This document contains no calculations or measurements, only machine-learned estimates of what each named method would give. Some random noise has been added.

The entry for an interface holding 1/4 ML of S between Rh(001) and TiO2(110) (rutile structure) (remark: not checked against measurements) records the estimated r2SCAN interfacial work of separation (both surfaces relaxed, impurity retained by the one that binds it more strongly) as 0.22 J/m2.
As for the H interstitial at the Ge(110) face beneath a layer of Cu (remark: an idealized interface), the segregation energy per atom (most stable interface position minus a position inside the semiconductor) with estimated r2SCAN comes out at about -1.1 eV.
In this work, the binding energy (energy released when two neutral defects form a neutral pair) for a single B interstitial and one Cr atom in an interstitial position side by side in HfZrO4 (Pc) at the estimated HSE06 level is -0.2 eV.
At the estimated HSE06 level, the attachment energy (one extra neutral interstitial joining a neutral cluster, positive if bound) for the defect in Ge made by adding interstitial W to the Mg4V cluster is about 2.60 eV.
The predicted capture energy (drop in energy on adding one neutral interstitial to the neutral cluster) for one Pd atom in an interstitial position bound to a vacancy with three B on neighbouring lattice sites in Si, using estimated HSE06, is about 3.73 eV.
At the estimated r2SCAN level, the separation energy per unit area (after relaxation, impurity kept on the side that minimizes the energy) for NiAl(110) on molybdenum disilicide-type MoSi2(001) with C at 0.80 monolayer coverage trapped beneath the film (remark: not checked against measurements) is 0.8 J/m².
The table lists the estimated HSE06 total binding energy (neutral cluster relative to all its separate neutral parts, positive if bound) for a vacancy decorated with two Zn and two B on adjacent substitutional sites in germanium as 1.86 eV.
The table lists the estimated HSE06 binding energy (energy released when two neutral defects form a neutral pair) for a defect pair in wurtzite ZnO with interstitial Ti next to Sb at a site normally held by Zn as 1.3 eV.
For a system consisting of Sb occupying one Ge site immediately neighbouring a single Pt interstitial in SiGe, ordered as zinc blende (the real alloy is random), the estimated HSE06 pair binding energy (energy of the isolated neutral defects minus that of the neutral pair) is 0.41 eV.
The estimated HSE06 data give the neutral-pair binding energy (positive when the pair is more stable than its separate neutral parts) for the first-neighbour pair formed by the Mg-on-Si substitution and the O interstitial in SiGe (F-43m) as 0.46 eV.
In the estimated HSE06 description of the defect in Si (Fd-3m) made by adding an extra H atom between lattice sites to a vacancy whose nearest neighbours include three C, the interstitial trapping energy (energy before capture minus energy after, neutral charge states throughout) is 3.3 eV.
For an interstitial O atom at the plane of contact between Re (hcp) and Si(001) (remark: an idealized interface), the estimated r2SCAN segregation energy (best interface site versus semiconductor bulk, negative values favour pile-up) is -0.40 eV.
